Surrogate-model predictions

At the ML-predicted HSE06 level, Ag substituting for B paired with a single Ta atom replacing B at nearest-neighbour distance in hexagonal BN shows a binding energy of the pair in charge state +1 of 2.61 eV.

At the ML-predicted HSE06 level, substitutional Ca on the Si site next to a single C atom replacing Si in beta-Si3N4 shows a binding energy (attraction positive) for C_Si(0) + Ca_Si(-2) → C_Si–Ca_Si(-2) of 1.1 eV.

According to estimated HSE06, the Au_C-Pt_C pair in 4H-SiC (P63mc) has a binding energy associated with Au_C(-2) + Pt_C(-1) → Au_C–Pt_C(-3) of 0.62 eV.

According to ML-estimated r2SCAN, Be_B–V_B pair, q = -2 in BAs (F-43m) (zinc-blende) has a migration barrier of 3.36 eV.

According to ML-predicted HSE06, an extra F atom between lattice sites adjacent to Mn at a site normally held by Hf in hafnon (HfSiO4) (remark: shallow levels aren't counted) has a thermodynamic charge transition level (+2/+1) from the valence band of 0.14 eV.

According to ML-predicted hybrid DFT (HSE06), the complex formed by a Sb substitutional and the vanadium interstitial in Si (remark: shallow levels aren't counted) has a (0/+1) level's depth below the conduction band minimum of 0.19 eV.

At the ML-estimated HSE06 level, one C atom in an interstitial position adjacent to the I_O substitutional defect in MgO (Fm-3m) shows a binding energy (positive if they attract) (I_O(+1) + C_i(-1) → I_O–C_i(0)) of 0.94 eV.

According to ML-HSE06, the Be_In-Ca_In complex in bixbyite In2O3 (remark: shallow levels aren't counted) has a ε(+2/+1) above the valence band maximum of 0.17 eV.

At the ML-HSE06 level, a nearest-neighbor pair of a V_P vacancy and a Zr atom occupying an In site in zinc-blende InP shows a binding energy of the complex formed via Zr_In(+1) + v_P(+1) → Zr_In–v_P(+2) of -0.23 eV.

According to surrogate HSE06, Sn atom at an interstitial site in charge state 0 in Ga2O3 (C2/m) (β-phase) has a rate-limiting migration barrier of 0.67 eV.

At the estimated HSE06 level, the nearest-neighbour configuration of one As atom in place of a host Ca atom and Lu occupying one Ca site in CaF2 (Fm-3m) shows a binding energy (Fermi level at mid-gap) of -0.12 eV.

At the estimated HSE06 level, Ta occupying one Al site immediately neighbouring a single C atom replacing O in rhombohedral perovskite LaAlO3 shows a charge-conserving binding energy for C_O(-2) + Ta_Al(+1) → C_O–Ta_Al(-1) of 1.03 eV.

At the ML-r2SCAN level, N_O + V_O complex, q = -1 in LiTaO3 (rhombohedral) shows a hopping barrier for long-range diffusion of 3.32 eV.

According to ML-predicted HSE06, B on Zr's site next to Ga on Zr's site in monoclinic ZrO2 (P21/c) has a binding energy (positive if they attract) (between neutral defects) of 1.34 eV.

At the estimated HSE06 level, W occupying one Hf site and As substituting for O side by side in Hf0.5Zr0.5O2 in hafnia's polar orthorhombic form, with Hf and Zr in alternate (001) planes shows a charge-conserving binding energy for As_O(-1) + W_Hf(+1) → As_O–W_Hf(0) of 1.19 eV.

According to surrogate HSE06, a complex of Mg replacing a Mo atom and an extra, interstitial O atom in 2H-MoS2 has an equilibrium binding energy at mid-gap of 0.37 eV.

At the surrogate HSE06 level, Y occupying one Ga site as a nearest neighbour of Y on the Ga sublattice in wurtzite GaN (P63mc) shows a binding energy of the neutral pair of -0.11 eV.

At the estimated r2SCAN level, Cu interstitial [0] in ZrSiO4 (I41/amd) (zircon-type) shows a migration barrier of 0.14 eV.

According to surrogate HSE06, the Sn_Si-Zn_Si pair in α-quartz SiO2 (remark: shallow levels aren't counted) has a transition level above valence band (0/-1) of 2.03 eV.

According to surrogate HSE06, a P atom occupying a Hf site paired with Te substituting for O in monoclinic HfO2 has a complex binding energy for total charge -3 of 1.93 eV.

According to surrogate HSE06, the Cl_O-Hf_La pair in hexagonal La2O3 (P-3m1) has an energy gain upon Cl_O(-1) + Hf_La(-1) → Cl_O–Hf_La(-2) of 0.76 eV.

According to ML-estimated HSE06, a single Sn atom replacing Ga in the first coordination shell of Li on the In sublattice in crystalline InGaZnO4, with Ga and Zn ordered in rows (remark: shallow levels aren't counted) has a +1/0 ionization level above the VBM of 0.47 eV.

According to ML-estimated HSE06, a nearest-neighbor pair of a H_i interstitial and K in place of one Ga atom in zinc-blende GaSb (F-43m) has a binding energy at E_F = the valence band's top of 0.68 eV.

At the ML-estimated HSE06 level, a complex of Re on the Be sublattice and the Zr-on-Be substitution at nearest-neighbour separation in wurtzite BeO shows a binding energy associated with Re_Be(+1) + Zr_Be(+2) → Re_Be–Zr_Be(+3) of -1.05 eV.

According to ML-predicted HSE06, a nearest-neighbor pair of a Li atom occupying an Al site and a Ga_Al substitution in α-Al2O3 (R-3c) has a pair binding energy at total charge 0 of 0.09 eV.

According to ML-estimated HSE06, B on Ge's site next to interstitial Si in zinc-blende SiGe (an ordered alloy) has a binding energy in the neutral charge state of 1.41 eV.

According to ML-HSE06, vacancy-mediated Sr_Cd (V_Cd partner), q = -2 in CdTe (F-43m) (zinc-blende) has a rate-limiting migration barrier of 1.49 eV.

According to ML-estimated r2SCAN, Ag interstitial [+1] in diamond has a long-range migration barrier of 0.73 eV.

At the surrogate r2SCAN level, the +3 state of As atom at an interstitial site in anatase TiO2 shows a migration barrier of 1.39 eV.

According to ML-predicted HSE06, a complex of interstitial S and Si occupying one W site at nearest-neighbour separation in 2H-WS2 has an equilibrium binding energy at the conduction band's bottom of 0.49 eV.

According to ML-predicted HSE06, B on Si's site next to Na on Si's site in orthorhombic Si2N2O has an energy gain upon B_Si(-1) + Na_Si(0) → B_Si–Na_Si(-1) of 1.32 eV.

At the surrogate r2SCAN level, migration of interstitial tungsten in SnO (P4/nmm) (tetragonal, charge +2) shows a long-range migration barrier of 1.2 eV.